Machine-learning estimates, not calculations

ML-r2SCAN+rVV10 predicts that Cu2CdSiTe4(110) on GaSb(110) has a work of separation per unit area of 0.7 J/m2. ML-r2SCAN+rVV10 predicts that NdSe(100) on SrMoO4(001) (remark: this method failed a lab check: work of separation) has a work of separation per unit area of 0.9 J/m2. ML-r2SCAN+rVV10 predicts that HoHg(111) on MgV2O6(001) (remark: this method failed a lab check: work of separation) has a work of separation per unit area of 2.4 J/m2. ML-r2SCAN+rVV10 gives Ti3AlN(110) on Na2HgO2(110) (remark: this method failed a lab check: work of separation) a work of separation per unit area of 4.3 J/m2. ML-r2SCAN+rVV10 predicts that Sm(0001) on LaTe(100) has a work of separation per unit area of 1.3 J/m2. ML-r2SCAN+rVV10 predicts that InSb(110) on SrTe(100) has a work of separation per unit area of 0.3 J/m2. ML-r2SCAN+rVV10 gives Cd(0001) in contact with Sr-terminated orthorhombic perovskite-structured SrZrO3(010) (remark: this method failed a lab check: a work of adhesion's change between two substrates) an interface separation energy of 0.7 J/m2. ML-r2SCAN+rVV10 predicts that bcc W(110) on Al2Ge2O7(110) (remark: this method failed a lab check: work of separation) has a work of separation per unit area of 2.1 J/m2. ML-r2SCAN+rVV10 gives hexagonal Co(0001) on trigonal La2O3(01-11) (remark: this method failed a lab check: work of separation) a work of separation per unit area of 1.3 J/m2. ML-r2SCAN+rVV10 gives RuP2(010) on BaSnO3(100) a work of separation per unit area of 1.4 J/m2. ML-r2SCAN+rVV10 predicts that ZrH2(101) on SiO2(110) (I-42d) (remark: this method failed a lab check: work of separation) has a work of separation per unit area of 1.4 J/m2. ML-r2SCAN+rVV10 gives Ga(010) in contact with C40-structured TaSi2(10−11) (remark: this method has passed no lab check, and failed one on pairs that react) an interface separation energy of 2.4 J/m2. ML-r2SCAN+rVV10 gives Nb3Au(111) on PbF2(111) (remark: this method failed a lab check: work of separation) a work of separation per unit area of 1.8 J/m2. ML-r2SCAN+rVV10 predicts that Cs2PtC2(10-10) on tetragonal BaTiO3(110) has a work of separation per unit area of 0.4 J/m2. ML-r2SCAN+rVV10 gives HoAuSn(110) on trigonal SiO2(10-10) a work of separation per unit area of 2.7 J/m2. ML-r2SCAN+rVV10 predicts that Im-3m Mo(110) on Fm-3m MgSe(100) (remark: this method failed a lab check: work of separation) has a work of separation per unit area of 1.6 J/m2.